Estimated by a model fitted to DFT

crystal	functional	remark	ideal work of separation [J m⁻²]
CdF2(111) on BaPdS2(010)	ML-predicted r²SCAN+rVV10	-	0.7
NbAu2(10-11) on CaZn2As2(0001)	ML-predicted r²SCAN+rVV10	this method failed a lab check: work of separation	1.7
Fd-3m ScNi2(110) on Pm-3m BaSnO3(110)	ML-predicted r²SCAN+rVV10	this method failed a lab check: work of separation	3.2
Mo3B2(100) on Fe4N(100)	ML-predicted r²SCAN+rVV10	-	5.9
TiB(001) on Ba2ZnAs2(010)	ML-predicted r²SCAN+rVV10	this method failed a lab check: work of separation	1.6
Sr3SnO(110) on Li(110)	ML-predicted r²SCAN+rVV10	-	0.9
LaCu2(0001) on BaAl2O4(0001)	ML-predicted r²SCAN+rVV10	this method failed a lab check: work of separation	1.6
Fd-3m Gd2Ti2O7(110) on R-3m BaSiF6(10-10)	ML-predicted r²SCAN+rVV10	-	0.5